Surrogate-model predictions

Within ML-estimated r2SCAN+rVV10, the Pnma titanium monosilicide (001)/I4/mmm Ba2ZrO4(110) interface (remark: this method failed a lab check: work of separation) is found to have a W_sep of 1.51 J m-2.
the Pm-3n V3Sn(100)/P6/mmm tantalum diboride (0001) interface was studied in ML-estimated r2SCAN+rVV10, where its W_sep equals 4.37 J m-2.
Cmcm Pd3S(001) on I4/mmm NbPd3(101) was studied in ML-estimated r2SCAN+rVV10, where its W_sep equals 4.61 J m-2.
Within ML-estimated r2SCAN+rVV10, the Fm-3m yttrium phosphide (100)/Pm-3m PrCd(111) interface is found to have a W_sep of 1.22 J m-2.